ML-r2SCAN gives Hf<sub>5</sub>AgB<sub>8</sub> (Pmmm, No. 47) an intrinsic resistivity at 300 K of 23.9 μΩ-cm. ML-PBEsol gives Ba<sub>3</sub>MnCu<sub>2</sub>Sn<sub>6</sub>Pd<sub>7</sub> (Cm, No. 8) an intrinsic resistivity at 300 K of 41.7 μΩ-cm. ML-r2SCAN gives Sr<sub>32</sub>LaMg<sub>3</sub>Al<sub>6</sub>In<sub>2</sub> (P-3, No. 147) an intrinsic resistivity at 300 K of 132 μΩ-cm. ML-r2SCAN predicts that ScSb (Fm-3m) has an intrinsic resistivity at 300 K of 17.5 μΩ-cm.